Output of a DFT surrogate for known or invented materials.

[ML-HSE06] a-Ge–As–Se–S (15 at.% Ge, 44 at.% As, 21 at.% Se and 20 at.% S) (remark: a learned potential made the glass): estimated E_gap (excl. tail states) = 2.06 eV
[ML-HSE06] a-Si0.42Al0.37Ti0.11Sc0.1Ox (remark: a learned potential made the glass): estimated electronic band gap taking tail states into account = 4.60 eV
[ML-r²SCAN+D3] amorphous As16Se84 (remark: a learned potential made the glass): estimated E_gap (excl. tail states) = 1.61 eV
[ML-r2SCAN] a-Si0.54Y0.46Ox (remark: a learned potential made the glass): estimated electronic band gap taking tail states into account = 4.67 eV
[ML-HSE06] a-As–Sb–Se (29 at.% As, 21 at.% Sb and 50 at.% Se) (remark: a learned potential made the glass): estimated E_gap (excl. tail states) = 1.90 eV
[ML-HSE06] a-Si-Ta-Sr-O-N (cation ratio Si:Ta:Sr = 58:23:19, N/(N+O) = 0.27) (remark: a learned potential made the glass): estimated electronic band gap taking tail states into account = 3.74 eV
[ML-r²SCAN+D3] a-Pt–Sb–S (27 at.% Pt, 5 at.% Sb and 68 at.% S) (remark: a learned potential made the glass): estimated E_gap (excl. tail states) = 1.84 eV
[ML-HSE06] amorphous Ge43Si12S45 (remark: a learned potential made the glass): estimated E_gap (excl. tail states) = 1.99 eV